Estimated by a model fitted to DFT

Task: estimate the ML-estimated HSE06 result for Ni in an interstitial position adjacent to a Ba-on-Hf substitution in monoclinic hafnium oxide (#14).
Answer: Eb (energy cost of separating the pair) for Ba_Hf^{2-} + Ni_i^{2+} -> (Ba_Hf-Ni_i)^{0} 1.47 eV

Task: estimate the ML-HSE06 result for C in an interstitial position adjacent to a Ti-on-Ga substitution in β-gallium oxide.
Answer: Eb (energy cost of separating the pair) for Ti_Ga^{+} + C_i^{0} -> (Ti_Ga-C_i)^{+} 0.34 eV

Task: estimate the surrogate HSE06 result for C on Si's site next to In on Si's site in 4H-SiC (P63mc).
Answer: Eb (energy cost of separating the pair) for Fermi level at the conduction band minimum 0.2 eV

Q: What does estimated HSE06 give for Cr in an interstitial position adjacent to a Se-on-N substitution in wurtzite gallium nitride?
A: The Eb (energy cost of separating the pair) for Se_N^{+} + Cr_i^{3+} -> (Se_N-Cr_i)^{4+} is -1.52 eV.